Machine-learning estimates, not calculations

According to ML-predicted HSE06, a Cl_C substitution paired with a Fe interstitial in 4H-SiC has a pair binding energy at total charge 0 of 1.04 eV. According to ML-HSE06, the As_Hf-Ta_Hf pair in ferroelectric orthorhombic HfO2 has a binding energy (positive if they attract) (As_Hf(+1) + Ta_Hf(+1) → As_Hf–Ta_Hf(+2)) of 0.18 eV. According to estimated HSE06, the first-neighbour pair formed by the H interstitial and Cd substituting for Al in θ-Al2O3 has a binding energy (positive if they attract) (Fermi level at the conduction band's bottom) of -0.29 eV.